Rough figures, taken from calculations and perturbed at random

{"formula": "β-Ga2O3", "sg": "C2/m", "case": "defect pair of a N dopant on an O site and a H interstitial defect", "xc": "approximate HSE06", "binding energy E_b (energy cost of separating the pair) for (N_O-H_i)⁺³ formed from N_O⁺² + H_i⁺¹ [eV]": -0.55}
{"formula": "zinc-blende InP", "sg": "F-43m", "case": "C on P's site next to Mg on In's site", "xc": "approximate HSE06", "binding energy E_b (energy cost of separating the pair) for neutral pair from neutral constituents [eV]": 0.11}
{"formula": "diamond cubic Si", "sg": "Fd-3m", "case": "defect pair of a C substitutional and a N substitutional", "xc": "approximate HSE06", "binding energy E_b (energy cost of separating the pair) for (C_Si-N_Si)⁰ formed from C_Si⁰ + N_Si⁰ [eV]": 0.4}
{"formula": "zinc-blende GaAs", "sg": "F-43m", "case": "Be on Ga's site next to O on As's site", "xc": "approximate HSE06", "binding energy E_b (energy cost of separating the pair) for neutral pair from neutral constituents [eV]": 1.84}
{"formula": "alpha-quartz SiO2", "sg": "P3221", "case": "defect pair of a Ge dopant on a Si site and a F interstitial defect", "xc": "approximate HSE06", "remark": "Ge_Si–F_i can rearrange into a lower defect; F_i can rearrange into a lower defect", "binding energy E_b (energy cost of separating the pair) for (Ge_Si-F_i)⁻¹ formed from Ge_Si⁰ + F_i⁻¹ [eV]": 0.33}
{"formula": "θ-Al2O3", "sg": "C2/m", "case": "defect pair of a Si dopant on an Al site and an Al-site vacancy", "xc": "approximate HSE06", "remark": "v_Al(-3) may not be converged", "binding energy E_b (energy cost of separating the pair) for Fermi energy at mid-gap [eV]": 1.36}
{"formula": "β-Si3N4", "sg": "P63/m", "case": "Si on N's site next to interstitial O", "xc": "approximate HSE06", "remark": "Si_N–O_i(+3) can rearrange into a lower defect; the host may rearrange around Si_N–O_i(+3); Si_N–O_i can rearrange into a lower defect", "binding energy E_b (energy cost of separating the pair) for Fermi energy at the valence band edge [eV]": 4.86}
{"formula": "4H-SiC", "case": "carbon divacancy", "xc": "approximate HSE06", "binding energy E_b (energy cost of separating the pair) for (V_C-V_C)⁰ formed from V_C⁰ + V_C⁰ [eV]": 1.72}
{"formula": "diamond (C)", "case": "defect pair of a P substitutional and a S substitutional", "xc": "approximate HSE06", "binding energy E_b (energy cost of separating the pair) for (P_C-S_C)⁺¹ formed from P_C⁺¹ + S_C⁰ [eV]": -0.28}
{"formula": "wurtzite AlN", "case": "defect pair of a Ca dopant on an Al site and a Ge dopant on an Al site", "xc": "approximate HSE06", "binding energy E_b (energy cost of separating the pair) for (Ca_Al-Ge_Al)⁺² formed from Ca_Al⁺¹ + Ge_Al⁺¹ [eV]": -0.03}
{"formula": "monoclinic ordered Hf0.5Zr0.5O2", "sg": "Pc", "case": "defect pair of a Ti dopant on a Hf site and an Y dopant on a Hf site, ordered mixed crystal", "xc": "approximate HSE06", "binding energy E_b (energy cost of separating the pair) for (Ti_Hf-Y_Hf)⁻³ formed from Ti_Hf⁻² + Y_Hf⁻¹ [eV]": -0.15}
{"formula": "cubic In2O3", "case": "defect pair of a C dopant on an O site and a Si dopant on an In site", "xc": "approximate HSE06", "remark": "the host may rearrange around C_O–Si_In(+7); C_O–Si_In(+7) may not be converged; C_O(+6) may not be converged", "binding energy E_b (energy cost of separating the pair) for (C_O-Si_In)⁺⁷ formed from C_O⁺⁶ + Si_In⁺¹ [eV]": -0.46}